Machine-learning estimates, not calculations

surrogate r2SCAN+rVV10 gives I4/mmm VNi3(101) on Fm-3m Ir(111) an ideal work of separation of 5.6 J/m2.
surrogate r2SCAN+rVV10 predicts that an orthorhombic CoB (110)/tetragonal CoPt (001) junction has an ideal work of separation of 4.3 J/m2.
surrogate r2SCAN+rVV10 gives a cubic Ir (100)/cubic CsF (100) junction (remark: this method failed a lab check: work of separation) an ideal work of separation of 0.5 J/m2.
surrogate r2SCAN+rVV10 gives a cubic NdMg₂ (110)/hexagonal MoC (101̄0) junction an ideal work of separation of 3.4 J/m2.
surrogate r2SCAN+rVV10 gives a hexagonal Pt₂Si₃ (0001)/orthorhombic AgCuS (001) junction (remark: this method failed a lab check: work of separation) an ideal work of separation of 2.1 J/m2.
surrogate r2SCAN+rVV10 gives a cubic PrHg (110)/cubic Gd₂O₃ (110) junction (remark: this method failed a lab check: work of separation) an ideal work of separation of 1.8 J/m2.
surrogate r2SCAN+rVV10 predicts that a monoclinic TaTe₂ (201̄)/orthorhombic LaBO₃ (011) junction (remark: this method failed a lab check: work of separation) has an ideal work of separation of 0.4 J/m2.
surrogate r2SCAN+rVV10 predicts that a cubic Ag (100)/hexagonal Ru (101̄0) junction has an ideal work of separation of 2.9 J/m2.
surrogate r2SCAN+rVV10 gives P63/mmc PtSn(10-10) on P21/m Bi2In4S9(001) (remark: this method failed a lab check: work of separation) an ideal work of separation of 1 J/m2.
surrogate r2SCAN+rVV10 predicts that a tetragonal HgCdTe₂ (001) [zincblende (100)]/tetragonal AuBr (001) junction has an ideal work of separation of 0.2 J/m2.
surrogate r2SCAN+rVV10 predicts that an orthorhombic Pd₂B (101)/orthorhombic Ti₂Se (010) junction has an ideal work of separation of 2.8 J/m2.
surrogate r2SCAN+rVV10 gives a cubic LaSe (100)/trigonal Te (101̄0) junction (remark: this method failed a lab check: work of separation) an ideal work of separation of 1.3 J/m2.
surrogate r2SCAN+rVV10 gives a tetragonal Ti₅Te₄ (110)/rhombohedral BaSnF₆ (101̄0) junction (remark: this method failed a lab check: work of separation) an ideal work of separation of 0.4 J/m2.
surrogate r2SCAN+rVV10 predicts that Hf (0001)/TiC (001) (remark: this method has passed no lab check, and failed one on pairs that react) has an ideal work of separation of 3.5 J/m2.
surrogate r2SCAN+rVV10 gives Pm-3m YPd3(100) on P-4m2 AlInAs2(112) [zincblende (110)] (remark: this method failed a lab check: work of separation) an ideal work of separation of 2.3 J/m2.
surrogate r2SCAN+rVV10 predicts that Im-3m Mo(111) on Pm-3m VTc(110) has an ideal work of separation of 4.8 J/m2.